# Estimates from a network trained on simulations (not simulated directly)

* tetragonal Rb2GeF6 (No. 136), at 300 K: ML-r2SCAN phonon thermal conductivity (κ_ph) 0.83 W/(m K)
* hexagonal Au3Mg (No. 194): ML-r2SCAN ρ 14.8 g/cm^3
* a-Si0.321C0.679:H (22 at.% H, ρ = 2.364 g/cm³): ML-r2SCAN+rVV10 (remark: a learned potential made the glass; the potential biases the coordination) ⟨CN⟩ 3.7
* triclinic Sn22H30N4O2 (No. 2): ML-r2SCAN+rVV10 spacing of the two lowest CBs 0.26 eV